Estimated by a model fitted to DFT

At the estimated r2SCAN+rVV10 level, MgCu2-type NdPt2(110)/hexagonal AlN(11-20) (remark: this method failed a lab check: work of separation) shows a work of interfacial separation of 2.09 J/m².